- sodium manganese tin selenide Na2MnSn2Se6 (space group No. 12): ML-r2SCAN+rVV10 shifted to the HSE06 gap efficiency of an ideal solar cell 0.5 μm thick by direct absorption 21.9 %
- C34H30Pa2FeO12 (space group P-1): ML-r2SCAN+rVV10 shifted to the HSE06 gap efficiency of an ideal solar cell 0.5 μm thick by direct absorption 2.2 %
- Bi4CoSe7 (space group Cm): ML-r2SCAN+rVV10 shifted to the HSE06 gap efficiency of an ideal solar cell 0.5 μm thick by direct absorption 25.3 %
- lithium lanthanum uranium nitride Li3LaU2N6 (space group No. 12): ML-r2SCAN shifted to the HSE06 gap efficiency of an ideal solar cell 0.5 μm thick by direct absorption 7.8 %
- SrCaCuSi2O7 (space group P21): ML-r2SCAN shifted to the HSE06 gap efficiency of an ideal solar cell 0.5 μm thick by direct absorption 0.0 %
- zirconium aluminum oxide Zr3Al5O16 (space group No. 189): ML-r2SCAN+U shifted to the HSE06 gap efficiency of an ideal solar cell 0.5 μm thick by direct absorption 9.5 %
- calcium zinc fluoride CaZn2F6 (space group No. 12): ML-r2SCAN shifted to the HSE06 gap efficiency of an ideal solar cell 0.5 μm thick by direct absorption 0.0 %
- CsU2(PO4)3 (space group P21/c): ML-r2SCAN+U shifted to the HSE06 gap efficiency of an ideal solar cell 0.5 μm thick by direct absorption 0.7 %